Os4ZnP2 (space group Pnma), (100) surface | ML-r2SCAN meta-GGA | E_ads of NH3 (r2SCAN) -1.00 eV
Y3ScTe6 (space group R-3, No. 148), neutral missing Te atom, Te-rich | ML-r2SCAN+rVV10 | ΔE_f 3.91 eV
Ce2RuO6 (space group Pca2_1, No. 29) | ML-r2SCANh (remark: without LO-TO splitting) | highest phonon wavenumber at q = 0 (without LO–TO splitting) 695 cm^-1
Ag3SbS4 (space group Pmn2_1, No. 31) | ML-r2SCAN+rVV10 | hole eff. mass 1.07 m_e
BaTb6O4(PO4)4 (space group P-1), (001) surface, from the bulk band edges | ML-HSE06 hybrid DFT (remark: 4f levels left out) | ionization potential 6.65 eV
a-Nb2O5–B2O3–Ga2O3 (54 mol% Nb2O5, 41 mol% B2O3, 5 mol% Ga2O3) | ML-r2SCAN+rVV10 (remark: a learned potential made the glass) | energy of formation from the elements -2.67 eV per atom
GaAs/GaAs0.5625P0.3125Sb0.125, strained to GaAs (001) | ML-HSE06 + SOC (remark: this method failed a lab check) | valence-band edge of the first layer above that of the second layer -0.07 eV
LaBiOS2 (space group Pmn2_1, No. 31), (110) facet | ML-BEEF-vdW, on RPBE's structures | OH adsorption energy (BEEF-vdW) 0.46 eV
CaMgSe2 (space group P3m1, No. 156) | ML-r2SCAN+rVV10 | modulus of elasticity in shear 16.1 GPa
MgAl2Se4 (space group P-3m1) | ML-r2SCAN+rVV10 | hole eff. mass 2.03 m_e
V3B2 on ZnO(0001) | ML-r2SCAN with HSE06 band edges (remark: this method failed a lab check) | Schottky barrier Φ_n -0.65 eV
Sb (0001)–MnP-structured PdSi (011) interface | ML-r2SCAN+rVV10 (remark: this method failed a lab check) | interfacial work of separation 0.92 J m⁻²
CoNi6Ir (space group P4/mmm, No. 123) | ML-r2SCAN meta-GGA | intraband plasma frequency 5.61 eV
CaCu2Si14C16 (space group P3m1, No. 156) | ML-r2SCAN meta-GGA | incompressibility 210 GPa
amorphous Sn54Zr24In22 oxide | ML-r2SCAN meta-GGA (remark: a learned potential made the glass) | total dielectric constant (electronic + ionic) 16.5
MgCu2-type YPt2, (311) facet | ML-r2SCAN meta-GGA | vacuum work function 3.81 eV